Estimates, from a fitted model

For each compound: ML-estimated bandgap [eV]; ML-estimated polycrystalline bulk modulus [gigapascals]
C6I4O2 is 2.00, 11.0
NbCuS3 (space group Pnma) is 1.05, 43.9
Dy4Si2Te3O7 is 2.26, 96
CaBe2Sb2 is 0.69, 57
HoV4Se8 is 0.24, 80
W0.97V0.03S2 is 2.01, 57
SrCoSO is 1.38, 69
Cu6Sn6H12O24 is 3.03, 86